Rough figures, taken from calculations and perturbed at random.

The value we adopt for the approximate DFT-HSE06 Eb (neutral pair from neutral constituents, > 0 is attractive) of Hf on Zr's site next to La on Zr's site in monoclinic ZrO2 (P21/c) is 0.03 eV.
If you need the Eb (neutral pair from neutral constituents, > 0 is attractive) for S_C-H_i in 4H-silicon carbide, approximate DFT-HSE06 gives 2.8 eV.
For Nb on Hf's site next to Zr on Hf's site in monoclinic HfO2 (P21/c), the Eb (neutral pair from neutral constituents, > 0 is attractive) expected from approximate DFT-HSE06 is 0.53 eV.
The approximate DFT-HSE06 Eb (neutral pair from neutral constituents, > 0 is attractive) for v_O-v_O in monoclinic zirconia (P21/c, #14) is about 0.36 eV.
The approximate DFT-HSE06 number for the Eb (neutral pair from neutral constituents, > 0 is attractive) of Fe_Ga-Si_Ga in beta-gallium oxide is about 0.69 eV.
With the approximate DFT-HSE06 functional, the Eb (neutral pair from neutral constituents, > 0 is attractive) for Hf on Al's site next to Si on Al's site in α-Al2O3 (R-3c) works out to about 2.82 eV.
System: Mg_Hf-W_Hf in monoclinic hafnium oxide (P21/c, #14); functional: approximate DFT-HSE06; Eb (neutral pair from neutral constituents, > 0 is attractive): about 5.01 eV.
As for Hf_Si-Zr_Si in quartz (silica) (P3221, #154), the Eb (neutral pair from neutral constituents, > 0 is attractive) with approximate DFT-HSE06 comes out at -0.35 eV.
With exchange and correlation described by approximate DFT-HSE06, the Eb (neutral pair from neutral constituents, > 0 is attractive) for B_Si-N_C in 4H-silicon carbide is about 3.9 eV.
The approximate DFT-HSE06 value of the Eb (neutral pair from neutral constituents, > 0 is attractive) for Si_C-F_i in 4H-silicon carbide is 1.3 eV.
Within approximate DFT-HSE06, the Eb (neutral pair from neutral constituents, > 0 is attractive) for F_O-H_i in C-type scandium oxide comes to 3.25 eV.
Approximate DFT-HSE06 puts the Eb (neutral pair from neutral constituents, > 0 is attractive) for P_Si-C_i in 4H-silicon carbide (P63mc, #186) at 1.9 eV.
Approximate DFT-HSE06 puts the Eb (neutral pair from neutral constituents, > 0 is attractive) for Mg_Zn-Na_Zn in wurtzite zinc oxide (P63mc, #186) (remark: a level of Mg_Zn–Na_Zn(0) may be missing; a level of Na_Zn may be missing) at about 0.25 eV.
In this work, the Eb (neutral pair from neutral constituents, > 0 is attractive) for Li_Zn-N_O in IGZO (P2/m, #10, an ordered alloy) at the approximate DFT-HSE06 level is about 0.1 eV.
